ML-r2SCAN+rVV10 gives cubic BaMoO<sub>3</sub>(100) grown on rhombohedral LaCuO<sub>3</sub>(01-12) (remark: this method failed a lab check) a work of separation of 4.48 J/m².